Predictions of a model fitted to DFT for real and hypothetical materials (not simulated directly).

Crystal, Symmetry, Functional, B0 [GPa]
GdNb3O9, P21/m, ML-r2SCAN+rVV10, 130